Surrogate-model predictions

Formula; Method; Separation work [J/m²]
TiAl₃(001) [I4/mmm]/V(111) [Im3̄m] interface; ML-predicted r2SCAN+rVV10; 3.9